# Estimates from a network trained on simulations for known or invented materials

We ran ML-r2SCAN+rVV10 on HgOHCl (10-10) (space group #186) (from the bulk band edges) and found that its ionisation energy is 7.17 eV.
When a V3Rh/AlAs (001) Schottky junction is calculated with ML-r2SCAN with HSE06 band edges (remark: this method failed a lab check), the electron Schottky barrier is 0.95 eV.
When Br on Se's site in RbCuSe4 (space group P212121) (in the growth that favours it most) is calculated with ML-r2SCAN+rVV10 with HSE06 band edges (remark: further charges may be stable), the formation energy (EF = Eg/2) is 1.30 eV.
When Sr3Sc2P2O11 (space group P6322) (at 300 K) is calculated with ML-r²SCAN, the κL (isotopically pure) is 1.93 W/mK.
When Te-site Co (Co_{Te}) in CdTe (space group #181) (at the defect's most favorable μ limit) is calculated with ML-r2SCAN+rVV10 with HSE06 band edges (remark: further charges may be stable), the formation energy (EF = Eg/2) is 2.13 eV.
When a neutral vacancy on the Ta sublattice (V_{Ta}) in WTaKO6 (space group #46) (Ta-rich limit) is calculated with ML-r²SCAN, the formation enthalpy is 15.32 eV.
We ran ML-r²SCAN on Mo2Cu3O9 (space group #11) and found that its high-frequency relative permittivity is 4.34.
When WCoTi3 (space group #12) is calculated with ML-r²SCAN, the plasma energy is 2.83 eV.
When the SrSnO3/KTaO3 heterojunction (substrate: BiAl0.25Sc0.75O3(001)) is calculated with an ML model of a dielectric-dependent hybrid + SOC (remark: this method failed a lab check), the valence band offset of SrSnO3 with respect to KTaO3 is -0.44 eV.
We ran ML-r²SCAN on a dilute Hf dopant in Sn (space group #141) and found that its E_sol relative to the pure solute element is 0.70 eV.
When As2O5 (space group #225) is calculated with ML-HSE06, the estimated band gap is 2.58 eV.
We ran ML-r²SCAN on the amorphous HfO2–Os3Pb interface (remark: a learned potential made the glass) and found that its W_sep (unrelaxed) is 0.29 J/m^2.